* TiW5Ge2 (space group P-4m2): ML-r2SCAN mean sound speed 3.3 km/s